# Machine-learning estimates for possibly hypothetical materials (not calculations)

Calculations on GaY15O24 (space group C2) with ML-r²SCAN and HSE06 yield a static dielectric constant of 12.8.
With ML-r²SCAN+U+rVV10 and HSE06, we obtain for YCrFe6O6F11 (space group P21/c) a static dielectric constant of 11.7.
Calculations on Sr2V2O7 (strontium pyrovanadate) (space group Fddd) with ML-r²SCANh yield a static dielectric constant of 8.4.
With ML-r²SCANh, we obtain for CsNa2Cu3P2 (space group R-3m) a static dielectric constant of 12.8.
With ML-r²SCAN+U and HSE06, we obtain for Ba2MnNbO6 (space group I4/mmm) a static dielectric constant of 34.7.
Calculations on ordered Ba0.5Sr0.5ZrSe0.5S2.5 (space group P21/m) with ML-r²SCANh yield a static dielectric constant of 27.1.
With ML-r²SCAN+U and HSE06, we obtain for CuNiSnO4 (space group Imma) a static dielectric constant of 10.1.
With ML-r²SCANh, we obtain for ordered Zn0.5Cd0.5SiP2 (space group I-4) a static dielectric constant of 11.0.
With ML-r²SCANh, we obtain for CuTa3O8 (space group P21/c) a static dielectric constant of 31.9.
With ML-r²SCAN and HSE06, we obtain for ordered Ca0.5Sr0.5Si2O5 (space group P1) a static dielectric constant of 6.7.
Calculations on Sn2CoF6 (space group P21/c) with ML-r²SCAN+U and HSE06 yield a static dielectric constant of 8.6.
With ML-r2SCAN meta-GGA, we obtain for TiNb(PO4)3 (niobium titanium phosphate) (space group R3c) a static dielectric constant of 12.8.
With ML-r2SCAN meta-GGA, we obtain for NaGa(CO3)2 (space group R-3) a static dielectric constant of 7.0.
With ML-r2SCAN meta-GGA, we obtain for Na3CaEuPO6 (space group R3) a static dielectric constant of 11.6.
With ML-r²SCAN and r²SCAN+rVV10, we obtain for ordered Y2Se1.8S1.2 (space group R-3) a static dielectric constant of 14.1.
Calculations on Zn3Ga2P4O16 (space group P21/c) with ML-r2SCAN meta-GGA yield a static dielectric constant of 8.0.